Machine-learning estimates, not calculations

formula  functional  remark  work of separation (WoS) [J/m²]
Pm-3m TiTc(111) on I4/mmm Bi2O2Te(103)  ML-r2SCAN+rVV10  this method failed a lab check: work of separation  3.07